{"formula": "monolayer GeSe on Ni(100)", "xc": "ML-r2SCAN+rVV10", "work per unit area to rigidly separate the interface [J/m^2]": 3.47}
{"formula": "amorphous SiO2/HfO2 gate stack with BiO_x dipole layer", "xc": "ML-DFT-r2SCAN", "remark": "a learned potential made the glass; this method failed a lab check; the HfO2 is largely crystalline", "ΔVt [V]": -0.719}